# Surrogate-model predictions for real and hypothetical materials (not calculations)

| Crystal | Symmetry | Case | Method | Remark | Result |
|---|---|---|---|---|---|
| Ru(0001) in contact with CeO2(110) | - | - | ML-r2SCAN+rVV10 | this method failed a lab check | ideal work of separation (W_sep) 1.8 J m-2 |
| Fe11Co4Ga9(010) slab | Cmmm, no. 65 | - | an ML model of the study of adsorption in HSE06+D4 (starting from r2SCAN's structures) | - | E_ads(N) from HSE06+D4 -0.3 eV |
| non-crystalline Ge0.74Ti0.19Y0.07O1.96 | - | - | ML-r2SCAN | a learned potential made the glass | static k value 9 |
| AgCl(103) slab | P4/nmm, no. 129 | - | ML-r2SCAN+rVV10 | - | surface formation energy 0.3 J m-2 |
| amorphous Se60Mg29Sc11 oxide | - | - | ML-r2SCAN | a learned potential made the glass | ΔE_form -2.1 eV atom⁻¹ |
| Mn | I-43m, no. 217 | Ge as a dilute alloying solute | ML-r2SCAN | - | solution enthalpy referenced to the pure solute element -0.7 eV |
| In4Bi3P | P-43m | - | ML-r2SCAN+rVV10 | - | formation energy 0.0 eV atom⁻¹ |
| Cu17Sn2 | R-3m, no. 166 | - | ML-r2SCAN+rVV10 | - | formation energy 0.0 eV atom⁻¹ |
| LiAc4F13 | I-4 | - | ML-r2SCAN | - | predicted E_gap 7.6 eV |
| amorphous Ta56Hf44 oxide | - | - | ML-r2SCAN+rVV10 | a learned potential made the glass | per-atom formation energy -3.3 eV atom⁻¹ |
| Ho3P2Te | Immm, no. 71 | - | ML-r2SCAN | - | B0 85 GPa |
| ZrRu2/SiGe(100) stack | - | - | ML-r2SCAN | - | interfacial energy per unit area (γ_int) 0.0 J m-2 |